Predictions of a model fitted to DFT for materials that may not exist (not calculations)

Calculations on CaB4O7 (space group Pmn21) with ML-DFT-r2SCAN yield a static dielectric constant κ of 11.1. With ML-DFT-r2SCAN, we obtain for tetragonal LuLiF₄ a static dielectric constant κ of 7.7. Calculations on Mg₂Ca₂SrBaN₄ (space group Ibca) with ML-DFT-r2SCAN yield a static dielectric constant κ of 21.8. Calculations on BaLa3VSb4O14 (space group P-1) with ML-DFT-r2SCAN yield a static dielectric constant κ of 17.3. With ML-DFT-r2SCAN, we obtain for Sr₃BO₃P (space group P6₃/mmc) a static dielectric constant κ of 11.6. Calculations on NbGdSi₂O₈ (space group I-4m2) with ML-DFT-r2SCAN yield a static dielectric constant κ of 14.1. With ML-PBE0, we obtain for Al₂BeSiO₆ (space group P-1) a static dielectric constant κ of 8.1. With ML-DFT-r2SCAN, we obtain for Ir₂Si₃S₃ (space group R-3) a static dielectric constant κ of 14.7. With ML-r2SCAN+U and HSE06, we obtain for Mo₃HfAlO₈ (space group P6₃mc) a static dielectric constant κ of 10.5. Calculations on InAsO₃ (space group R3m) with ML-DFT-r2SCAN yield a static dielectric constant κ of 7.5. With ML-r2SCANh, we obtain for CsHf₆C₂N₄F₂₁ (space group Fmm2) a static dielectric constant κ of 7.1. Calculations on BiInO₂F₂ (space group P-1) with ML-DFT-r2SCAN yield a static dielectric constant κ of 20.8. Calculations on KAlGaSb2 (space group P1) with ML-r2SCAN and r2SCAN+rVV10 yield a static dielectric constant κ of 13.5. With ML-DFT-r2SCAN, we obtain for BeSiAs₂ (space group Pna2₁) a static dielectric constant κ of 10.6. With ML-r2SCANh, we obtain for ZnMg2N2 (space group I4/mmm) a static dielectric constant κ of 10.6. With ML-r2SCAN+U and HSE06, we obtain for LiY2GaO6 (space group R-3) a static dielectric constant κ of 22.5.